ZnHf5In (P4/mmm) by ML-r2SCAN meta-GGA => ΔH_f (incl. SOC) -0.1 eV per atom